Estimates, from a fitted model

# ML-estimated static relative permittivity; ML-estimated band-gap energy [electron-volts]; ML-estimated thermal conductivity k [W/(cm K)]; ML-estimated formation enthalpy [eV/atom]; ML-estimated highest Raman-active frequency [cm⁻¹]
B$_{9}$La$_{5}$O$_{21}$ | 11.0 6.81 0.0493 -3.24 1300
CdCu$_{2}$O$_{9}$Y$_{4}$ | 14.2 2.14 0.0314 -2.81 670
Be0.9Mg0.1O | 7.6 9.31 0.313 -3.09 980
KMoO$_{8}$SbW (I4$_{1}$/a, No. 88) | 14.6 3.27 0.0155 -1.99 1000
PbSn$_{0.3}$Ti$_{0.7}$O$_{3}$ | 408 3.61 0.0154 -2.25 770
Ge$_{3}$O$_{9}$PbRb$_{2}$ (P6$_{3}$/m, No. 176) | 9.1 3.26 0.0209 -1.83 860
Nd$_{0.29}$Y$_{0.71}$VO$_{4}$ | 11.2 3.59 0.069 -3.18 900
EuS$_{6}$TaTi | 36.0 0.82 0.0177 -1.51 410
Li0.94CoN0.4O1.6 | 11.1 1.96 0.0401 -1.39 1000
Li$_{0.2}$Ag$_{0.8}$GaO$_{2}$ | 11.1 2.85 0.0304 -1.60 740
Nb$_{2}$V$_{0.18}$P$_{2.82}$O$_{12}$ | 11.1 2.71 0.0374 -2.65 1200
ErGaO$_{3}$ | 13.1 4.89 0.070 -3.14 690
O$_{14}$Ta$_{2}$W$_{2}$Zn$_{3}$ | 24.0 3.55 0.0251 -2.40 920
P42/mnm PrTiSbO6 | 25.0 3.21 0.0369 -2.86 800
LaO$_{3}$Sr | 25.2 4.52 0.0244 -3.24 590
Ba$_{3}$GeNbO$_{4}$Rb | 17.5 1.52 0.0099 -2.30 690
Co$_{0.15}$Zn$_{0.85}$Fe$_{2}$O$_{4}$ | 15.6 1.89 0.071 -1.74 660
HNa$_{3}$O$_{4}$Te (P2$_{1}$/m, No. 11) | 7.6 4.18 0.0157 -1.60 1500
Cu$_{3}$Dy$_{2}$NbO$_{9}$ | 16.5 2.11 0.0215 -2.40 760
B$_{6}$BaO$_{25}$Sr$_{12}$Yb$_{2}$ | 11.9 3.72 0.0209 -3.25 1200
CdGe$_{0.6}$Ti$_{0.4}$O$_{3}$ | 27.6 3.49 0.0212 -2.03 810
SrZr2PbO6 | 67 3.92 0.0206 -3.16 770
Pm$_{2}$Se$_{3}$ | 21.0 1.83 0.0139 -2.13 210
BrH$_{5}$O$_{3}$Sr | 7.5 5.89 0.0132 -1.55 3300
CaAg2As4O12 | 9.2 3.08 0.0207 -1.52 900
B$_{2}$O$_{5}$Zn$_{2}$ | 7.2 4.37 0.056 -2.33 1400
BaZr$_{0.998}$Cr$_{0.002}$O$_{3}$ | 48.3 4.69 0.073 -3.70 540
La4AsBrO8 | 14.8 4.49 0.0184 -3.23 780
O$_{5}$TiYb$_{2}$ | 18.1 3.92 0.0341 -3.65 790
Cs2Na1.4Li0.6IrO4 | 10.3 1.17 0.0103 -1.52 750
Pna21 NbBi4BrO8 | 62 2.67 0.0081 -1.67 770
Ga$_{2}$NaO$_{22}$SrV$_{7}$ | 9.6 2.54 0.0241 -2.43 1000